Estimates from a network trained on simulations:

an ML model of the study of adsorption in HSE06 (starting from r²SCAN+rVV10's structures) predicts that the (201) facet of Tc2NiB2 [P4/mbm, no. 127] has a ΔE_H* (HSE06) of -0.80 eV.

ML-r²SCAN+rVV10 with HSE06 band edges gives Br on Te's site in Ag2Al2Te3Se [C2] (in the growth that favours it most) (remark: further charges may be stable) an E_form (EF at midgap) of 1.14 eV.

ML-DFT (r2SCAN) gives BaSr7Be8As8F8 [P3m1] a bulk modulus K of 66 GPa.

ML-DFT (r2SCAN) predicts that the (001) facet of WCuZr4 [I4/mmm, no. 139] has a surface energy of 1.58 J m-2.

ML-hybrid DFT (HSE06) predicts that BaSm2Se4 [Pnma, no. 62] has a formation energy of -2.25 eV atom⁻¹.

ML-r²SCAN+rVV10 gives the (110) facet of CaMg3Si4Sb6As2 [I-42d, no. 122] (from the bulk band edges) an E_vac − E_VBM of 4.81 eV.

ML-hybrid DFT (HSE06) gives Li3Ti2Co3ICl14 [Amm2, no. 38] a high-frequency dielectric constant ε∞ of 3.47.

ML-hybrid DFT (HSE06) predicts that Na2SrLaF8 [I-4m2] has an estimated band gap Eg of 0.00 eV.

ML-DFT (r2SCAN) gives the (01-15) facet of AgRh2Se4 [R-3m, no. 166] a surface energy of 0.54 J m-2.

ML-r²SCAN+rVV10 gives MgSb2Se4 [C2/m, no. 12] (evaluated at temperature T = 300 K) a lattice thermal conductivity without isotope scattering of 2.04 W m⁻¹ K⁻¹.

ML-r²SCAN+rVV10 with HSE06 band edges gives trigonal Se (10-10) covered by rhombohedral MoS2 (0001) a valence band offset ΔEv (positive if lower in Se) of -0.24 eV.

ML-r²SCAN+rVV10 gives MgGe3Se4 [R3m, no. 160] a modulus of rigidity (G) of 23.1 GPa.

ML-DFT (r2SCAN) gives PbBe4HfO7 [F-43m, no. 216] a formation energy of -2.84 eV atom⁻¹.

ML-r²SCAN+rVV10 with HSE06 band edges gives TiO2 (112) (I4_1/amd) covered by tetragonal ZnAl2Se4 (100) a valence band offset ΔEv (positive if lower in TiO2) of 1.70 eV.

ML-r²SCAN+rVV10 predicts that the (013) facet of SrTm5MgS8 [Immm, no. 71] has a surface energy of 0.82 J m-2.

ML-r²SCAN+rVV10 predicts that the (11-20) facet of Li12Mg6Al [R-3, no. 148] has a surface energy of 0.67 J m-2.

ML-r²SCAN+rVV10 gives CaSnF6 [R-3, no. 148] an estimated band gap Eg of 6.73 eV.

ML-DFT (r2SCAN) gives the (0001) facet of V2AsO [P-3c1, no. 165] a surface energy of 1.04 J m-2.

ML-DFT (r2SCAN) predicts that HgGa2Se3 [Pmma, no. 51] has a modulus of rigidity (G) of 13.3 GPa.

an ML model of a dielectric-dependent hybrid + SOC predicts that the PbZrxSn1−xO3 (x = 0.25)/PbHfxTi1−xO3 (x = 0.25) interface, coherently strained to (001)-oriented PrScO3 (remark: this method failed a lab check) has a valence band offset ΔEv (positive if lower in PbHf0.25Ti0.75O3) of -0.37 eV.

ML-r²SCAN+rVV10 predicts that amorphous C77Au18B5 at 2.886 g/cm³ (remark: a learned potential made the glass) has an energy of formation from the elements of 0.50 eV atom⁻¹.

ML-HSE06, on the structure from r²SCAN gives BiPaO4 [P2_1/c, no. 14] an optical dielectric constant ε∞ calculated with HSE06 of 5.04.

ML-DFT (r2SCAN) predicts that a-La-Si-O-N (cation ratio La:Si = 63:37, N/(N+O) = 0.24) (remark: a learned potential made the glass) has an estimated electronic band gap taking tail states into account of 3.16 eV.

ML-r²SCAN+rVV10 predicts that rhombohedral Sb2Te2Se (0001) on top of rhombohedral RbNdS2 (10-14), fit 2 (remark: this method failed a lab check) has an interface separation energy of 0.30 J m-2.